Output of a DFT surrogate for known or invented materials.

## MgCa3Si4O12 [Ia-3, no. 206], at 300 kelvin
ML-r2SCAN results
lattice thermal diffusivity: 1.8 mm²/s

## Cs5Po3Te2Au5 [Fm-3m, no. 225], at 300 kelvin
ML-r2SCAN+rVV10 results
lattice thermal diffusivity: 0.28 mm²/s

## Pt2Ag3LiO6 [C2/m, no. 12], at 300 kelvin
ML-r2SCAN results
lattice thermal diffusivity: 2.8 mm²/s

## CuAsO3 [Pnna, no. 52], at 300 kelvin
ML-r2SCAN results
lattice thermal diffusivity: 0.8 mm²/s

## Zn16Se3S9O4 [Pmm2, no. 25], at 300 kelvin
ML-r2SCAN results
lattice thermal diffusivity: 5 mm²/s

## Al2MgTe4 [I-42m, no. 121], at 300 kelvin
ML-r2SCAN+rVV10 results
lattice thermal diffusivity: 6 mm²/s

## NbMnCrO6 [P4_2nm, no. 102], at 300 kelvin
ML-r2SCAN+U results
lattice thermal diffusivity: 5 mm²/s

## Bi4Mn3O10Al [Amm2, no. 38], at 300 kelvin
ML-r2SCAN+U results
lattice thermal diffusivity: 0.8 mm²/s

## SnCaCuO4 [Imma, no. 74], at 300 kelvin
ML-r2SCAN results
lattice thermal diffusivity: 3.7 mm²/s

## Na2N2O5 [C2, no. 5], at 300 kelvin
ML-r2SCAN results
lattice thermal diffusivity: 0.5 mm²/s

## ZnGeB2O6 [R-3, no. 148], at 300 kelvin
ML-r2SCAN results
lattice thermal diffusivity: 4 mm²/s

## Sn2SeS [Pmc21], at 300 K
ML-r2SCAN results
lattice thermal diffusivity: 1.2 mm²/s

## MgCuTe2O6 [C2/c, no. 15], at 300 kelvin
ML-r2SCAN results
lattice thermal diffusivity: 1.8 mm²/s

## InS2 [P-1, no. 2], at 300 kelvin
ML-r2SCAN+rVV10 results
lattice thermal diffusivity: 1.8 mm²/s

## AgPtO5P [P-1, no. 2], at 300 kelvin
ML-r2SCAN results
lattice thermal diffusivity: 0.9 mm²/s

## Cd2Cs2H2Se3O9 [Pmm2, no. 25], at 300 kelvin
ML-r2SCAN results
lattice thermal diffusivity: 0.5 mm²/s

## YBi2O4Cl [P4/mmm], at 300 K
ML-r2SCAN results
lattice thermal diffusivity: 3.4 mm²/s

## Rb2Se3OF12 [R-3m], at 300 K
ML-r2SCAN results
lattice thermal diffusivity: 0.30 mm²/s

## VGa2Cl8 [C2/c, no. 15], at 300 kelvin
ML-r2SCAN+U+rVV10 results
lattice thermal diffusivity: 0.6 mm²/s

## Mo2ScRbO8 [P-3m1, no. 164], at 300 kelvin
ML-r2SCAN results
lattice thermal diffusivity: 0.8 mm²/s

## ordered Hg0.25Cd0.5Zn0.25Sb [P2_1, no. 4], at 300 kelvin
ML-r2SCAN results
lattice thermal diffusivity: 0.5 mm²/s

## ZnCoScO4 [Imma], at 300 K
ML-r2SCAN+U results
lattice thermal diffusivity: 8 mm²/s

## In6NbMgEuO15 [P-31c, no. 163], at 300 kelvin
ML-r2SCAN+U results
lattice thermal diffusivity: 1.2 mm²/s

## GaTcO(PO4)2 [P4/ncc], at 300 K
ML-r2SCAN+U results
lattice thermal diffusivity: 0.9 mm²/s